Provenance: each value below was estimated by a machine-learned model emulating the named method, and none was calculated or measured. Some random noise has been added.

For germanium containing Sn substituting for Ge and substitutional F as nearest neighbours, the ML-estimated HSE06 binding energy (neutral pair relative to its separate neutral parts, positive if bound) is about 0.9 eV.
For the work of separation (relaxed, with the impurity staying on whichever surface gives the lower energy) for an overlayer of Bi(0001) on Ta2C(01-12) (anti-CdI2 structure) with S at a coverage of 1.12 ML at the buried interface (remark: this method has passed no lab check, and failed one on pairs that react), the ML-estimated r2SCAN+rVV10 value is 0.30 J/m2.
Entry for a layer of Rh(111) on a substrate of lithium niobate-type LiNbO3(11-20) with 8.2 N atoms per square nanometre sandwiched between them (remark: not checked against measurements): ML-estimated r2SCAN interfacial work of separation (both surfaces relaxed, impurity retained by the one that binds it more strongly) = 0.2 J/m².
ML-estimated r2SCAN+rVV10 predicts the work of separation (relaxed, with the impurity staying on whichever surface gives the lower energy) for the Mo(110)-on-Si-ended FeSi-type CoSi(111) interface carrying 3.0e14 atoms/cm² of F (remark: this method has passed no lab check, and failed one on pairs that react) to be 3.1 J/m².
